ML-r2SCAN meta-GGA gives LaCu₃P₂ (C2/m) an optical reflectivity R at 550 nm of 46 %.
ML-r2SCAN+rVV10 gives NiRhTe₄ (P2/m) an optical reflectivity R at 550 nm of 60 %.